These calculated values have been blurred a little, so none is exact

Calculations on Ti on Si's site next to a vacancy of N in β-Si3N4 [P63/m] with approximate HSE06 yield a (−2/−3) CTL above the VBM of 5.67 eV.

With approximate HSE06, we obtain for the (V_Hf–W_Hf) defect complex in monoclinic HfZrO4 [No. 7] (ordered arrangement of the alloy atoms) (remark: W_Hf–v_Hf(-4) may not be converged; W_Hf–v_Hf can rearrange into a lower defect; a level of W_Hf–v_Hf may be missing) a (−3/−4) CTL above the VBM of 4 eV.